## monolayer ZrS3 on PdBi2
ML-r2SCAN+rVV10 with HSE06 band edges results
remark: this method failed a lab check
n-SBH: 0.1 eV

## LaCo2Ge2 (I4/mmm)
ML-GGA-PBEsol results
intrinsic resistivity at 300 K: 25 micro-ohm cm

## Sr3Ti4ZnCO12F4 (P-1)
ML-r²SCAN results
static dielectric constant ε_0: 20

## Ga (010) in contact with MgO (110) (rock salt structure)
ML-r2SCAN+rVV10 with HSE06 band edges results
n-SBH: 2.7 eV